Estimates, from a fitted model

ML-estimated Debye temperature Θ_D [K]:
RbH2LiC2O4, 291
Sr₀.₂Ba₁.₈Ge, 161
Ce(Al3Ru)4, 433
In5N4P, 354
hexagonal BaAsPt (P6₃/mmc), 205
SbFe, 315
hexagonal Ti₀.₉₆Al₀.₀₄ (P6₃/mmc), 410
TaAsPt (Pnma), 251